{"compound": "CaAl2SiO6", "space_group": "C2/c", "method": "ML-r2SCAN shifted to the HSE06 gap", "predicted excess of the optical onset over the energy gap [eV]": 0.530}
{"compound": "K6Na3GaSb4", "space_group": "#194", "system": "interstitial hydrogen, in the growth limit that most favours this defect", "method": "ML-r2SCAN+rVV10 with HSE06 band edges", "remark": "further charges may be stable", "defect formation energy of the -1 charge state for E_F at the valence band edge [eV]": 2.08}
{"compound": "Pd3Y2Ge3", "space_group": "#193", "method": "ML-DFT (r2SCAN)", "square root of the mean-square Fermi velocity [×10⁵ m/s]": 4.04}
{"compound": "Mg2Pt4AlSn", "space_group": "#123", "method": "ML-DFT (r2SCAN)", "optical dielectric constant (real part, 633 nm)": -5.6}
{"compound": "Ca2MgO3", "space_group": "#36", "method": "ML-DFT (r2SCAN)", "magnitude of d_h [pC/N]": 9.63}
{"compound": "LiAgCl6", "space_group": "Cmce", "method": "ML-DFT (r2SCAN)", "C33 [GPa]": 32}
{"compound": "LiSmO2", "space_group": "#98", "method": "ML-DFT (r2SCAN)", "E_coh [eV per atom]": 5.85}
{"compound": "Sr2TlTaO6", "space_group": "P21/c", "method": "ML-DFT (r2SCAN)", "widest gap in the phonon density of states [cm^-1]": 91}
{"compound": "Mg2BeGa3BPt3", "space_group": "#166", "method": "ML-DFT (r2SCAN)", "E_coh (SOC) [eV per atom]": 4.26}
{"compound": "Ca4Al3Co4BiN8", "space_group": "Pnma", "method": "ML-DFT (r2SCAN)", "largest local moment [μB]": 1.81}
{"compound": "Ti3GeC2", "space_group": "#147", "method": "ML-DFT (r2SCAN)", "net spin moment [Bohr magnetons per atom]": 0.000}
{"compound": "ZrSiBi", "space_group": "#70", "method": "ML-DFT (r2SCAN)", "small-sphere absorption in water over the 700–1350 nm range [μm²/μm³]": 4.46}